Properties predicted by machine learning for materials that may not exist (not calculations):

- Co6Pt3Se8 [R-3m, No. 166]: ML-r²SCAN lowest energy among non-FM spin configurations, referenced to FM -20 meV per magnetic atom
- LaCo2AlO5 [P3c1, No. 158]: ML-r2SCAN+U lowest energy among non-FM spin configurations, referenced to FM -45 meV per magnetic atom